crystal & functional & remark & result \\
\hline
Hg$_{0.375}$Cd$_{0.625}$Te–CdTe heterointerface, strained to CdTe (110) & ML-HSE06 + SOC & this method failed a lab check & valence-band edge of the first layer above that of the second layer 0.20 eV \\
interface between AgMg(110) and α-cristobalite-structured SiO$_{2}$(111) & ML-r2SCAN+rVV10 with HSE06 band edges & - & n-type SBH 3.45 eV \\